ML estimates for materials that may not exist (not calculations):

Compound  Symmetry  System  Theory  Remark  Result
amorphous P2O5-ZrO2 (34.2 mol% P2O5, balance ZrO2)  -  -  ML-r2SCAN+rVV10  a learned potential made the glass  formation energy -3.03 eV/atom
MgZnBr4  P2/m  (110) surface  ML-r2SCAN+rVV10  -  IP 7.27 eV
In0.125Ga0.875Sb/AlAs0.25Sb0.75 heterojunction, (001) orientation, at the in-plane lattice constant of InP  -  -  ML-HSE06 with spin–orbit coupling  this method failed a lab check  barrier height for holes going from the first layer to the second layer 0.72 eV
V4Si5P3(001) surface  C2  -  ML-r2SCAN meta-GGA  -  Ead of H using r²SCAN -0.40 eV
amorphous Zr66B15La16Hf3 oxide  -  -  ML-r2SCAN+rVV10  a learned potential made the glass  E 117 GPa
ZnGeTeO6  P42nm  (211) surface  ML-r2SCAN meta-GGA  -  surface energy σ 1.26 J/m2
Mg3AsSb  P2_1/m  -  ML-HSE06 hybrid DFT  -  estimated E_gap 1.23 eV
Ba0.5Pb0.5HfO3/CaZr0.75Ti0.25O3 on SrSnO3(001)  -  -  an ML model of a dielectric-dependent hybrid with spin–orbit coupling  this method failed a lab check  barrier height for electrons going from the first layer to the second layer 0.03 eV
Cs3LiCrP3Se10  Pm  -  ML-r2SCAN+rVV10  -  estimated E_gap 1.57 eV
Al0.1875Ga0.8125As0.875P0.125/Al0.9375Ga0.0625As heterojunction, (110) orientation, at the in-plane lattice constant of GaAs  -  -  ML-HSE06 with spin–orbit coupling  this method failed a lab check  barrier height for holes going from the first layer to the second layer 0.39 eV
MgMnHfSe4  Imma  -  ML-r2SCAN meta-GGA  -  electron effective mass 0.43 m_0
tetragonal Sn(100)/tetragonal Y2BiO2(103) interface  -  -  ML-r2SCAN+rVV10  this method failed a lab check  W_sep 0.82 J/m2
Zr5Mn6Nb5N2  Cm  -  ML-r2SCAN meta-GGA  -  ρ(300 K) 146 μΩ cm
ZnSiSbAs  Cc  Si on Zn's site  ML-r2SCAN+rVV10 with HSE06 band edges  further charges may be stable  transition level ε(+/0) measured from the VBM 0.90 eV
AlAs0.4375Sb0.5625/AlP0.625Sb0.375 heterojunction, (001) orientation, at the in-plane lattice constant of GaAs  -  -  ML-HSE06 with spin–orbit coupling  this method failed a lab check  barrier height for electrons going from the first layer to the second layer -0.08 eV
SrAuSnF7  Pc  -  ML-HSE06 hybrid DFT  -  estimated E_gap 2.61 eV